None of the values below was calculated or measured; each is a machine-learned estimate of what the named method would yield. Some random noise has been added.

With the ML-predicted HSE06 functional, the pair dissociation energy (energy needed to split the neutral pair into isolated neutral defects) for La on the Ga sublattice and Ni at a site normally held by Ga side by side in β-Ga2O3 works out to 0.4 eV.
Using ML-predicted r2SCAN, we find that the energy of segregation (dopant at the optimal interface site minus dopant in the semiconductor) for the Cl interstitial at the buried interface of Au-covered Ge(110) (remark: an idealized interface) is -2.7 eV.
Estimated relaxed separation energy per unit area for the W(110)/Pd2Si(0001) (Fe2P structure) interface after the addition of N at an areal density of 5.5 nm^-2 (remark: this method has passed no lab check, and failed one on pairs that react) (ML-predicted r2SCAN+rVV10): 2.4 J/m².
Q: What is the ML-predicted HSE06 defect-defect binding energy for interstitial Ag and Br on a host lattice site side by side in Si (Fd-3m) (remark: all defects neutral)? A: about 1.6 eV.
Density functional theory with ML-predicted r2SCAN puts the interfacial segregation energy for interstitial Au at an interface site in the LaPt5/Ge(111) stack (remark: an idealized interface) at -2.16 eV.
The value we adopt for the ML-predicted HSE06 pairwise binding energy of a single Au interstitial and one Mg atom in place of a host In atom side by side in In2O3 (remark: all defects neutral) is 1.63 eV.
With the ML-predicted r2SCAN+rVV10 functional, the work of adhesion (energy per area to part the interface into relaxed surfaces, leaving the impurity where the energy is lower) for the Nb(110)/scheelite-type LiYF4(101) interface after the addition of B at a dose of 4.4e14 cm^-2 (remark: this method failed a lab check: a work of adhesion's change between two substrates) works out to 0.73 J/m².
The ML-predicted r2SCAN result for the dopant segregation energy (best interface site relative to the semiconductor interior, negative if the interface is preferred) of one Zn atom in place of a host Si atom at an interface site in the NbCo2Ga/Si(001) stack (remark: an idealized interface) is -3.2 eV.
In ML-predicted r2SCAN+rVV10, the relaxed adhesion energy (work per area to split the interface, minimized over which surface keeps the impurity) associated with the Ir(111)/CaWO4(001) (scheelite structure) stack with 13.5 N atoms per square nanometre between the layers (remark: this method failed a lab check: a work of adhesion's change between two substrates) is 0.5 J/m2.
For the incremental interstitial binding energy of an interstitial Ag atom attached to the dopant-decorated vacancy Si4V in germanium (remark: all defects neutral), ML-predicted HSE06 yields 3.90 eV.
With ML-predicted HSE06, the neutral-pair binding energy (positive when the pair is more stable than its separate neutral parts) for a defect pair in BeO with the Be vacancy next to C at an interstitial site is about 9.3 eV.
According to ML-predicted HSE06, the pair dissociation energy (energy needed to split the neutral pair into isolated neutral defects) for substitutional Bi on the Mo site in the first coordination shell of Cl on the Se sublattice in monolayer MoSe2 equals 2.2 eV.
